Estimates, from a fitted model

# ML-estimated shear modulus [GPa]; ML-estimated thermal conductivity k [W/(m K)]; ML-estimated Debye temperature θ_D [K]; ML-estimated linear thermal expansion coefficient [10⁻⁶ K⁻¹]; ML-estimated Young modulus [GPa]
Ti3Al1.045Re0.055C1.8 is 120, 29.3, 721, 8.5, 292
MgAl2SiAs4 is 35, 11.5, 346, 4.7, 90
Hf2P is 90, 14.9, 309, 8.5, 223
InAsO4 (indium arsenate) is 45, 10.6, 395, 6.2, 116
In0.61Mo0.322Pd0.138Co0.93 is 55, 8.7, 290, 12.5, 152
Mn0.98Mg0.009Co0.001Ca0.01CO3 is 48, 4.02, 529, 13.0, 116
Cu3Al2(GeO4)3 is 76, 4.99, 570, 5.8, 203
F (fluorine) is 3.5, 2.33, 157, 44.1, 8.9